Estimates, from a fitted model

AlRhO3 (room temperature) — ML-estimated linear thermal expansion coefficient: 4.9 10⁻⁶/K